formula	symmetry	case	method	result
monoclinic PdCrF5(11-2) surface	C2/c, monoclinic	from the bulk band edges	ML-HSE06	electron affinity 5.52 eV
trigonal Ti3GeY2	P-3m1, trigonal	-	ML-r²SCAN	elastic constant C44 48.5 GPa
tetragonal YAu2Sb	I4122, tetragonal	-	ML-r²SCAN	L* value 79.5
trigonal ordered Mg2.5Zn0.5SbAs	P-3, trigonal	-	ML-r²SCAN	cell volume per atom 23.3 Å3/atom
orthorhombic Be2InNiPd2Pt6	Immm, orthorhombic	-	ML-r²SCAN	interband ε2 at 0.75 eV 64
rhombohedral Mg2InSbO6	R3, rhombohedral	-	ML-r²SCAN	electron effective mass in the ab plane 0.33 m0
rhombohedral Y4TeS2	R-3m, rhombohedral	-	ML-r2SCAN+rVV10	ΔEf with SOC -1.74 eV per atom
orthorhombic LiHgBr3	Pnma, orthorhombic	-	ML-r2SCAN+rVV10 shifted to the HSE06 gap	maximum theoretical PV efficiency for a 0.5-micrometer-thick absorber (direct absorption only) 1.5 %